Estimates, from a fitted model

# ML-estimated band-gap energy [eV]; ML-estimated volume per atom [Å^3]
Ge4B2Se7 | 1.71 23.4
K₂Zn₀.₉₂Mg₀.₀₈Sn₂Se₆ | 1.94 29.9
CeO1.2Se0.8 | 1.80 18.99
CuBON | 2.19 10.22
Cd₃As₁.₂₉P₀.₇₁ | 0.19 24.5
Fe0.1Mn0.9O | 3.44 11.18
NdEr₂Br₉ | 4.62 33.3
Ba₂ZnP₆Ge₅ | 1.22 23.4